NbFeGaPd in Pmmm; ML-r2SCAN meta-GGA; elastic tensor component C$_{13}$: 144 GPa
VRh$_{6}$Sb in P4/mmm; ML-r2SCAN meta-GGA; elastic tensor component C$_{13}$: 185 GPa
Ba$_{2}$ScOF$_{6}$ in Cc; ML-r2SCAN+U; elastic tensor component C$_{13}$: 46 GPa
Ta7GaFe4W3 in P-3m1; ML-r2SCAN meta-GGA; elastic tensor component C$_{13}$: 144 GPa